All results below come from a machine-learned surrogate that estimates what the named method would give; none is a calculation or measurement. Some random noise has been added.

For the work of separation after relaxation of Ir(001) deposited over 1 ML of O on RuB2(110) (ruthenium diboride structure) (remark: not checked against measurements), ML-estimated r2SCAN yields 0.40 J/m².
Entry for an interstitial Mn atom in the interfacial region of Gd3Si5/SiGe(001) (remark: an idealized interface): ML-estimated r2SCAN dopant segregation energy (best interface site relative to the semiconductor interior, negative if the interface is preferred) = -2.68 eV.
Next is the complex formed when an interstitial Hf atom joins the dopant-decorated vacancy Mg4V in Si (Fd-3m), where ML-estimated HSE06 puts the interstitial binding energy (relative to the existing neutral cluster and a distant neutral interstitial, positive if bound) at 2.34 eV.
Going by ML-estimated r2SCAN, the dopant segregation energy (positive if the dopant prefers the semiconductor interior to every interface site) for Sb on the Si sublattice at the amorphous Ga2O3/Si3Ge(001) interface (remark: an idealized interface; a learned potential made the glass) should be about -0.14 eV.
ML-estimated r2SCAN dopant segregation energy for the Mo interstitial at the PtGe2/Ge(111) interface (remark: an idealized interface): about -3.1 eV.
If you need the work of separation after relaxation for the Pd(001)/rutile-type RuO2(101) junction incorporating B at 2/3 monolayer coverage (remark: this method has passed no lab check, and failed one on pairs that react), ML-estimated r2SCAN+rVV10 gives 2.9 J/m2.
The work of separation for NiAl(110) on Si-ended FeSi-type CoSi(111) with a sheet density of 5.3e14 N atoms per cm² where the two meet (remark: not checked against measurements), according to ML-estimated r2SCAN, is 2.25 J/m2.
The ML-estimated HSE06 result for the interstitial trapping energy (energy before capture minus energy after, neutral charge states throughout) of the Zn interstitial bound to a monovacancy with four C substituted in its first shell in Ge is 4.20 eV.
Density functional theory with ML-estimated HSE06 puts the pair stabilization energy (energy saved by combining two neutral defects into a neutral complex) for the Sc_Ge substitutional defect immediately neighbouring the Si vacancy in SiGe, ordered as zinc blende (the real alloy is random) at about 2.87 eV.
The ML-estimated r2SCAN result for the best-site segregation energy (interface minus semiconductor interior) of the TaB (relaxed from COD 2310099)/Si(110) heterointerface hosting a single Zn interstitial (remark: an idealized interface) is -1.9 eV.
We consider the nearest-neighbour configuration of Sc substituting for Si and Br occupying one Si site in SiGe (F-43m) (remark: all defects neutral), for which the ML-estimated HSE06 pairwise binding energy is about 1.23 eV.
This section concerns a complex of one vacancy and two Zn and one S on adjoining lattice sites in silicon, whose total binding energy (fully separated minus clustered, neutral charge states throughout) in ML-estimated HSE06 is 6.5 eV.
The short answer is that the ML-estimated HSE06 binding energy for the nearest-neighbour pair of a single Bi atom replacing O and interstitial Na in anatase TiO2 (remark: all defects neutral) is 1.34 eV.
This section concerns S occupying one Si site at the Si(001) face beneath a layer of HfRu (remark: an idealized interface), whose energy of segregation (dopant at the optimal interface site minus dopant in the semiconductor) in ML-estimated r2SCAN is -2.3 eV.
The ML-estimated r2SCAN functional places the segregation energy (minimum dopant energy over interface sites minus its energy within the semiconductor) for Ge on a host lattice site in the interfacial region of Ta2Co (relaxed from COD 1524529)/Si(001) (remark: an idealized interface) at -0.1 eV.
The interface segregation energy that ML-estimated r2SCAN assigns to P occupying one Si site at an interface site in the Er2Pt/Si(001) stack (remark: an idealized interface) is about -1.4 eV.
The ML-estimated r2SCAN+rVV10 value of the relaxed separation work (lower of the values for leaving the impurity on the film or on the substrate) for Pt(001)/Pd-ended delafossite-type PdCoO2(0001) with O at 0.73 monolayer coverage between film and substrate (remark: this method has passed no lab check, and failed one on pairs that react) is 3.28 J/m2.
The ML-estimated HSE06 value of the pair binding energy (energy of the isolated neutral defects minus that of the neutral pair) for one Cr atom in an interstitial position in the first coordination shell of the Pt_i defect in SnO2 is 1.07 eV.
